Properties predicted by machine learning for real and hypothetical materials (not calculations):

At the ML-HSE06 level, LaGaTiO5 [C2/c] shows a refractive index of 2.10.
At the ML-r2SCAN and r2SCAN+rVV10 level, TlBi3S2O3 [Pnma] shows a refractive index of 3.00.
At the ML-HSE06 level, CuMg₂GaTe₄ [I-42m] shows a refractive index of 2.61.
According to ML-HSE06, of the electrons alone, at long wavelengths, SrCaU2O8 [C2/m] has a refractive index of 2.06.